Surrogate-model predictions

{"compound": "cubic HgF2(111) with a rhombohedral InSe(0001) overlayer", "method": "estimated r2SCAN+rVV10", "ideal work of separation [J m-2]": 0.53}
{"compound": "cubic SnF3(100) with a tetragonal IrO2(110) overlayer", "method": "estimated r2SCAN+rVV10", "remark": "this method failed a lab check: work of separation", "ideal work of separation [J m-2]": 1.14}
{"compound": "cubic GaSb(111)A with a rhombohedral SrSn2As2(0001) overlayer", "method": "estimated r2SCAN+rVV10", "remark": "this method failed a lab check: work of separation", "ideal work of separation [J m-2]": 0.83}
{"compound": "rhombohedral Ni3C(10-14) with an orthorhombic Ru5Si3(110) overlayer", "method": "estimated r2SCAN+rVV10", "ideal work of separation [J m-2]": 4.35}
{"compound": "tetragonal Nb3Si(100) with a hexagonal NbB2(11-20) overlayer", "method": "estimated r2SCAN+rVV10", "ideal work of separation [J m-2]": 4.55}
{"compound": "tetragonal HfH2(101) with a tetragonal Mo3B2(100) overlayer", "method": "estimated r2SCAN+rVV10", "ideal work of separation [J m-2]": 3.48}
{"compound": "P63/mmc Hf(10-10) on P63/mmc Ti2GaN(10-11)", "method": "estimated r2SCAN+rVV10", "ideal work of separation [J m-2]": 3.62}
{"compound": "cubic Xe(100) with a cubic NaI(100) overlayer", "method": "estimated r2SCAN+rVV10", "ideal work of separation [J m-2]": 0.14}
{"compound": "Ca(111) on GeO2(101) (rutile structure)", "method": "estimated r2SCAN+rVV10", "remark": "this method failed a lab check: a work of adhesion's change between two substrates", "ideal work of separation [J m-2]": 3.83}
{"compound": "hexagonal Hf(0001) with an orthorhombic TiB(001) overlayer", "method": "estimated r2SCAN+rVV10", "ideal work of separation [J m-2]": 4.78}
{"compound": "cubic Ta(100) with a hexagonal Ti(0001) overlayer", "method": "estimated r2SCAN+rVV10", "ideal work of separation [J m-2]": 4.39}
{"compound": "rhombohedral Ba3Nb2O8(0001) with a trigonal CaZn2P2(0001) overlayer", "method": "estimated r2SCAN+rVV10", "ideal work of separation [J m-2]": 0.46}
{"compound": "Im-3 CoSb3(110) on F-43m TmNiSb(110)", "method": "estimated r2SCAN+rVV10", "ideal work of separation [J m-2]": 2.19}
{"compound": "trigonal MgCl2(0001) with a cubic Pt(111) overlayer", "method": "estimated r2SCAN+rVV10", "remark": "this method failed a lab check: work of separation", "ideal work of separation [J m-2]": 0.37}
{"compound": "Fd-3m ZrW2(111) on Pnma LaCrO3(110)", "method": "estimated r2SCAN+rVV10", "remark": "this method failed a lab check: work of separation", "ideal work of separation [J m-2]": 2.88}
{"compound": "tetragonal TaRu(111) with an orthorhombic V3B4(110) overlayer", "method": "estimated r2SCAN+rVV10", "ideal work of separation [J m-2]": 4.64}
{"compound": "rhombohedral CsICl2(12-32) with an orthorhombic TaNi3(010) overlayer", "method": "estimated r2SCAN+rVV10", "remark": "this method failed a lab check: work of separation", "ideal work of separation [J m-2]": 1.97}
{"compound": "cubic ZrN(100) with a cubic Rh2P(110) overlayer", "method": "estimated r2SCAN+rVV10", "ideal work of separation [J m-2]": 2.52}
{"compound": "cubic Po(100) with a cubic HgPo(110) overlayer", "method": "estimated r2SCAN+rVV10", "ideal work of separation [J m-2]": 0.75}
{"compound": "cubic TiRe(110) with a tetragonal NbAs(001) overlayer", "method": "estimated r2SCAN+rVV10", "ideal work of separation [J m-2]": 4.9}
{"compound": "Re(0001) on W5Si3(101) (W5Si3 structure)", "method": "estimated r2SCAN+rVV10", "remark": "this method has passed no lab check, and failed one on pairs that react", "ideal work of separation [J m-2]": 5.04}
{"compound": "orthorhombic CrB4(101) with a hexagonal YSi2(10-10) overlayer", "method": "estimated r2SCAN+rVV10", "ideal work of separation [J m-2]": 2.22}
{"compound": "cubic Nb3Sn(111) with a rhombohedral SrSn2As2(0001) overlayer", "method": "estimated r2SCAN+rVV10", "ideal work of separation [J m-2]": 2.15}
{"compound": "tetragonal Ti2N(111) with an orthorhombic W2C(101) overlayer", "method": "estimated r2SCAN+rVV10", "ideal work of separation [J m-2]": 4.37}